Machine-learning estimates, not calculations

When the CuAu$_{3}$ (100) (Pm-3m)/Co (110) (Fm-3m) interface is calculated with ML-r²SCAN+rVV10, the work of separation is 3.57 J/m².

When the GdAlO$_{3}$ (001) (Pnma)/CdSe (11-20) (P6$_{3}$mc) interface is calculated with ML-r²SCAN+rVV10, the work of separation is 0.47 J/m².

When Al (001) on top of B-terminated CuAl2-type Mo$_{2}$B (001) is calculated with ML-r²SCAN+rVV10 (remark: this method has passed no lab check, and failed one on pairs that react), the work of separation is 3.36 J/m².

When the B$_{13}$C$_{2}$ (01-15) (R-3m)/SrPd$_{5}$ (11-21) (P6/mmm) interface is calculated with ML-r²SCAN+rVV10, the work of separation is 3.38 J/m².

When P63/mmc Re(0001) on Im-3m V(110) is calculated with ML-r²SCAN+rVV10, the work of separation is 6.46 J/m².

We ran ML-r²SCAN+rVV10 on I4/mcm Ta2Ni(211) on C2/m TaAs2(20-1) and found that its work of separation is 3.57 J/m².

We ran ML-r²SCAN+rVV10 on Immm RbO(011) on R-3m B6P(10-11) and found that its work of separation is 0.56 J/m².

We ran ML-r²SCAN+rVV10 on P6322 Ni3N(11-21) on Pbcn MgTe2O5(001) (remark: this method failed a lab check: work of separation) and found that its work of separation is 0.72 J/m².

We ran ML-r²SCAN+rVV10 on P-62m Pd2Ge(10-10) on P4/nmm BaHCl(001) (remark: this method failed a lab check: work of separation) and found that its work of separation is 0.6 J/m².

We ran ML-r²SCAN+rVV10 on the Pt$_{5}$Se$_{4}$ (001) (P2$_{1}$/c)/CdZnTe$_{2}$ (100) (P-4m2) [zincblende (110)] interface (remark: this method failed a lab check: work of separation) and found that its work of separation is 0.79 J/m².

We ran ML-r²SCAN+rVV10 on a B2 PrMg (110)/cubic Rb2PtCl6 (110) junction (remark: this method failed a lab check: work of separation) and found that its work of separation is 1.92 J/m².

We ran ML-r²SCAN+rVV10 on Y(0001) on TaN-ended TaN(0001) (ε-TaN structure) (remark: this method has passed no lab check, and failed one on pairs that react) and found that its work of separation is 4.23 J/m².

We ran ML-r²SCAN+rVV10 on the YPtSb (110) (F-43m)/AlAs (110) (F-43m) interface and found that its work of separation is 1.19 J/m².

We ran ML-r²SCAN+rVV10 on the LuMg (111) (Pm-3m)/B$_{6}$As (0001) (R-3m) interface (remark: this method failed a lab check: work of separation) and found that its work of separation is 3.43 J/m².

We ran ML-r²SCAN+rVV10 on the Cu$_{2}$SnS$_{3}$ (010) (Cc)/HoAuSn (110) (F-43m) interface and found that its work of separation is 1.7 J/m².

We ran ML-r²SCAN+rVV10 on the KZnF$_{3}$ (110) (Pm-3m)/PbI$_{2}$ (0001) (P6$_{3}$mc) [4H polytype] interface and found that its work of separation is 0.22 J/m².

We ran ML-r²SCAN+rVV10 on CoAl (110) on top of spinel-type MgAl$_{2}$O$_{4}$ (001) (remark: this method failed a lab check: a work of adhesion's change between two substrates) and found that its work of separation is 0.74 J/m².

We ran ML-r²SCAN+rVV10 on the Pr (0001) (P6$_{3}$/mmc)/Nb$_{2}$O$_{5}$ (100) (C2/c) interface (remark: this method failed a lab check: work of separation) and found that its work of separation is 2.28 J/m².

When the NiF$_{2}$ (100) (P4$_{2}$/mnm)/CaO$_{2}$ (001) (I4/mmm) interface is calculated with ML-r²SCAN+rVV10, the work of separation is 0.6 J/m².

We ran ML-r²SCAN+rVV10 on Pm-3m ScPd3(100) on R-3m B13C2(0001) and found that its work of separation is 3.75 J/m².

We ran ML-r²SCAN+rVV10 on the GaPO$_{4}$ (10-12) (P3$_{1}$21)/GaAsO$_{4}$ (01-12) (P3$_{1}$21) interface and found that its work of separation is 1.68 J/m².

We ran ML-r²SCAN+rVV10 on Pnma MoGe2(001) on F-43m LiZnN(110) (remark: this method failed a lab check: work of separation) and found that its work of separation is 1.98 J/m².

We ran ML-r²SCAN+rVV10 on Mg(0001) on TiSi(210) (FeB structure) (remark: this method has passed no lab check, and failed one on pairs that react) and found that its work of separation is 1.65 J/m².

When Ce (001) on top of CrB-type TaB (111) is calculated with ML-r²SCAN+rVV10 (remark: this method has passed no lab check, and failed one on pairs that react), the work of separation is 3.45 J/m².